Surrogate-model predictions

[surrogate r2SCAN+rVV10] P63/mmc Ti (10-10)/Pmmn Cu3Sn (001) interface: work of separation = 3.24 J/m^2
[surrogate r2SCAN+rVV10] CuPd (110) on corundum-structured Ga2O3 (11−20) (remark: this method failed a lab check: a work of adhesion's change between two substrates): work of separation = 1.38 J/m^2
[surrogate r2SCAN+rVV10] Pmc21 AlGaN2(100) [wurtzite (11-20)] on Fd-3m MgSc2S4(100): work of separation = 1.36 J/m^2
[surrogate r2SCAN+rVV10] I4/m Ga2Te5(100) on R-3m RbDyS2(0001): work of separation = 0.32 J/m^2
[surrogate r2SCAN+rVV10] Pm-3m BaNbO3 (100)/F-43m InSb (100) interface (remark: this method failed a lab check: work of separation): work of separation = 0.99 J/m^2
[surrogate r2SCAN+rVV10] Ag(111) on PdSi(111) (MnP structure) (remark: this method has passed no lab check, and failed one on pairs that react): work of separation = 2.06 J/m^2
[surrogate r2SCAN+rVV10] Cmcm Y3Ge4 (001)/P4/mmm NbIr (100) interface: work of separation = 3.79 J/m^2
[surrogate r2SCAN+rVV10] Pm-3m MgPd (100)/Fd-3m LiGa (100) interface: work of separation = 3.38 J/m^2
[surrogate r2SCAN+rVV10] P6/mmm NbB2 (10-11)/P63/mmc ZrNi3 (10-10) interface: work of separation = 4.24 J/m^2
[surrogate r2SCAN+rVV10] Fd-3m Pd13Te3 (100)/I4/mmm Ca4Sb2O (001) interface (remark: this method failed a lab check: work of separation): work of separation = 1.87 J/m^2
[surrogate r2SCAN+rVV10] Y (0001) on Al-terminated Ta2AlC (0001) (remark: this method has passed no lab check, and failed one on pairs that react): work of separation = 2.96 J/m^2
[surrogate r2SCAN+rVV10] Nb (110) on diamond-structured C (110) (remark: this method failed its lab check): work of separation = 5.67 J/m^2